Within ML-HSE06 with spin–orbit coupling, the interface of InAsSb (Sb fraction 0.25) with Hg$_{0.4375}$Cd$_{0.0625}$Mg$_{0.5}$S$_{0.4375}$Te$_{0.5625}$, (001) orientation, at the in-plane lattice constant of InAs$_{0.5}$P$_{0.5}$ (remark: this method failed a lab check) is found to have a VBO (InAs$_{0.75}$Sb$_{0.25}$ relative to Hg$_{0.4375}$Cd$_{0.0625}$Mg$_{0.5}$S$_{0.4375}$Te$_{0.5625}$) of 0.7 eV.

Within ML-HSE06 with spin–orbit coupling, InAs0.0625P0.9375/GaAs on GaAs(001) (remark: this method failed a lab check) is found to have a VBO (InAs$_{0.0625}$P$_{0.9375}$ relative to GaAs) of -0.2 eV.